Estimates, from a fitted model

Columns: ML-estimated thermal conductivity [W/m·K]; ML-estimated mean atomic volume [Å³]
NbCoP: 11, 12.7
Li2FeLuF8: 2.8, 11.7
Cmcm RbDyZnS<sub>3</sub>: 1.5, 25
SbSI0.2Br0.8: 0.8, 27
P2<sub>1</sub>/c Ni<sub>2</sub>CuSe<sub>3</sub>: 7.3, 16.9
F-43m BiCoHf: 9, 19.3
Sc<sub>0.9</sub>In<sub>0.1</sub>BO<sub>3</sub>: 12, 10.2
Al<sub>2</sub>Cd<sub>2</sub>S<sub>5</sub>: 1.9, 21
Pc SrAl<sub>4</sub>Se<sub>7</sub>: 0.8, 25
MnMoF<sub>6</sub>: 2.6, 14.4
Er<sub>2</sub>La<sub>2</sub>Lu<sub>2</sub>Si<sub>6</sub>O<sub>21</sub>: 2.7, 13.0
Lu<sub>3</sub>In<sub>5</sub>O<sub>12</sub>: 7.3, 13.2
Ni<sub>2</sub>AgBi: 22, 15.9
Sr<sub>2</sub>Al<sub>8</sub>Ga<sub>2</sub>GeO<sub>19</sub>: 2.9, 13.2
TaI<sub>5</sub>: 0.69, 39
TlGaSe<sub>3</sub>: 0.63, 27